Estimates, from a fitted model

Columns: ML-estimated electrical resistivity [μΩ cm]; ML-estimated thermal conductivity k [W/(m K)]; ML-estimated average volume per atom [Å³/atom]; ML-estimated bulk modulus B [GPa]; ML-estimated Debye temperature [kelvins]
SrSiPt₃ = 39.0, 20.6, 18.15, 137, 230
Mo₀.₉₂Ta₀.₀₈ = 7.3, 110, 15.66, 262, 430
SrBi = 55, 6.3, 37.5, 32.7, 160
hexagonal Eu₂Mg₃Pd₉As₇ (P6̄) = 57, 14.0, 17.66, 100, 230
NdRu₄Ge₂C = 107, 9.9, 14.92, 184, 340
NbB₁₂ = 23.2, 49.1, 7.60, 241, 990
V₀.₉₅Cr₀.₀₅Te = 238, 3.29, 21.2, 58, 250
Ta₂MnSe₄ = 344, 2.37, 20.3, 70, 210
TbB₂Rh₂C = 59, 21.3, 12.23, 200, 370
NbPbSi = 118, 9.1, 19.40, 111, 280
Dy2FeAs5 = 231, 3.19, 19.32, 93, 310
SmGe₂Au₂ = 38.1, 20.7, 19.62, 102, 220
GeMn₂ = 227, 7.0, 13.61, 82, 360
LaGePd = 203, 5.3, 22.4, 102, 240
ErAu₃ = 19.1, 39.5, 18.97, 117, 190
ZrSi₂Se₂ = 65, 14.7, 20.9, 40.5, 290